Estimated by a model fitted to DFT

Hf-site In with an adjacent Hf vacancy, q = -5 in monoclinic HfO2 was studied in estimated HSE06, where its kinetic barrier to long-range diffusion equals 2.3 eV. A complex of Sb in place of one Si atom and a Na_i interstitial in diamond cubic Si [Fd-3m] was studied in ML-HSE06, where its binding energy when E_F lies at the valence band's top equals -0.39 eV. Within ML-estimated HSE06, the Na interstitial next to an extra Co atom between lattice sites in theta-Al2O3 is found to have a binding energy (Fermi level at the valence band's top) of -0.96 eV. The 1NN complex of S substituting for N with I on the N sublattice in wurtzite GaN was studied in surrogate HSE06, where its pair binding energy (I_N(+2) + S_N(+1) → I_N–S_N(+3)) equals -0.75 eV.